Surrogate-model predictions

formula	case	theory	remark	result
SiC	Ni(i) carrying total charge +1, 4H	ML-HSE06	-	activation energy for migration 1.59 eV
α-quartz GeO2	substitutional gallium on the germanium sublattice paired with magnesium substituting for germanium	ML-HSE06	shallow levels aren't counted	location of ε(-2/-3) above the valence band edge 4.26 eV